# Approximate values from a learned model for possibly hypothetical materials (not simulated directly)

ML-r²SCAN+U and HSE06 run on Sr4Y3NbSn2O15 [C2221] finished: ion-clamped dielectric constant = 3.8
ML-DFT-r2SCAN run on PbGaCl5 [P212121] finished: r2SCAN electronic dielectric constant = 3.4
ML-DFT-r2SCAN run on Ba7CaIn4Sb4N16 [Pmn21] finished: ion-clamped dielectric constant = 6.1
ML-DFT-r2SCAN run on Li2SnS3 [C2/m] finished: ion-clamped dielectric constant = 6.1
ML-DFT-r2SCAN run on Be8BAsSe2S6 [P3m1] finished: r2SCAN electronic dielectric constant = 5.6
ML-DFT-r2SCAN run on Si3Te3C2Se2O25 [C2/m] finished: ion-clamped dielectric constant = 3.2
ML-DFT-r2SCAN run on Ba4La2Ce3S3O22 [P21/c] finished: ion-clamped dielectric constant = 4.1
ML-DFT-r2SCAN run on PbGaCl7 [C2/m] finished: r2SCAN electronic dielectric constant = 3.2
ML-DFT-r2SCAN run on Zn2PtO4 [R3m] finished: ion-clamped dielectric constant = 5.9
ML-DFT-HSE06 run on Cs4SrNi5F18 [Pbcm] finished: ion-clamped dielectric constant = 2.6
ML-DFT-HSE06 run on Nb6Cu13RuO32 [P-1] finished: ion-clamped dielectric constant = 6.2
ML-DFT-HSE06 run on La2(SO4)3 [C2/c] finished: ion-clamped dielectric constant = 2.6
ML-r²SCAN+U and HSE06 run on CaYFeWO6 [P1] finished: ion-clamped dielectric constant = 4.8
ML-DFT-HSE06 run on ZrSnSe3 [Pnma] finished: ion-clamped dielectric constant = 10
ML-r²SCAN+U and HSE06 run on MnS2O5 [C2/c] finished: ion-clamped dielectric constant = 2.9
ML-DFT-HSE06 run on NaZnAsO4 (sodium zinc arsenate) [Pnma] finished: ion-clamped dielectric constant = 2.9
ML-r²SCAN+rVV10 and PBEsol+U run on Sr3Bi4(N2H4)2(OH)2S8 [R3m] finished: ion-clamped dielectric constant = 6.8
ML-r²SCAN+U and HSE06 run on SrGe2VO7 [C2] finished: ion-clamped dielectric constant = 3.8
ML-DFT-HSE06 run on BiNdO3 [C2/m] finished: ion-clamped dielectric constant = 4.6
ML-DFT-HSE06 run on Rb3Li2Ti15Nb5O45 [P21/c] finished: ion-clamped dielectric constant = 3.9
ML-DFT-r2SCAN run on Sr3SbBO3 [P63/mmc] finished: r2SCAN electronic dielectric constant = 4.7
ML-HSE06, on the structure from r²SCAN+U run on LiMgO2 [Pmmn] finished: ion-clamped dielectric constant = 2.9
ML-DFT-HSE06 run on Mg2(SbO4)Cl [Pna21] finished: ion-clamped dielectric constant = 3.1
ML-r²SCAN and r²SCAN+rVV10 run on GeS [Pnma] finished: ion-clamped dielectric constant = 11
ML-DFT-HSE06 run on Sr4N2Se [Cmcm] finished: ion-clamped dielectric constant = 5.7
ML-r²SCAN and r²SCAN+rVV10 run on Ag2MgP2Se6 [C2/c] finished: ion-clamped dielectric constant = 7.4
ML-DFT-HSE06 run on ZnIn2Se2S2 [P-42m] finished: ion-clamped dielectric constant = 6.0
ML-DFT-r2SCAN run on Ca3H10C12Se3O11 [P-1] finished: r2SCAN electronic dielectric constant = 3.2
ML-DFT-r2SCAN run on LaGa3(BO3)4 [R32] finished: ion-clamped dielectric constant = 3.4
ML-DFT-r2SCAN run on Cs4Fe3Sn2Te7Se6 [P-421m] finished: r2SCAN electronic dielectric constant = 7.9
ML-DFT-HSE06 run on KMnO4 (potassium manganate(VII)) [Pnma] finished: ion-clamped dielectric constant = 2.8
ML-DFT-r2SCAN run on K4SiS4 [P42/nmc] finished: ion-clamped dielectric constant = 3.2